* hexagonal BN(0001)/tetragonal MgF2(110) junction, coincidence cell 2: ML-r2SCAN+rVV10 with HSE06 band edges E_v(BN) - E_v(MgF2) 4.92 eV
* RbAgPuBr6 [P-31c]: ML-DFT-HSE06 estimated bandgap energy 1.53 eV
* CdSe0.75S0.25/GaSb0.875As0.125 interface on a (001) InP substrate: ML-HSE06+SOC (remark: this method failed a lab check) E_v(CdS0.25Se0.75) - E_v(GaAs0.125Sb0.875) -1.58 eV
* Na6ZrU2WO14 [R-3m], (10-17) slab: ML-DFT-r2SCAN surface energy 0.75 J/m²
* Al(100) contact to 1L-ZrS3: ML-r2SCAN+rVV10 with HSE06 band edges (remark: this method failed a lab check) n-type Schottky barrier height 0.11 eV
* Hf3I2Br4 [P3m1]: ML-r2SCAN+rVV10 hole effective mass 0.76 m_0
* IrSn/ZnS(001) contact: ML-DFT-r2SCAN interfacial energy γ 1.05 J/m²
* Sr4CoRuO8 [Cmmm]: ML-r2SCAN+U and HSE06 ε_∞ 4.81
* Ca3Mn2Ge3 [C2/m], (100) surface: ML-RPBE DFT-RPBE CO adsorption energy -0.87 eV
* Y3HfCrTe2Se2 [P-6m2]: ML-DFT-r2SCAN ΔH_f -1.35 eV per atom
* CaSi/4H-SiC(0001) contact: ML-r2SCAN with HSE06 band edges (remark: this method failed a lab check) n-type Schottky barrier height 0.79 eV
* Y3MgCu4 [R-3m]: ML-DFT-r2SCAN ΔH_f -0.18 eV per atom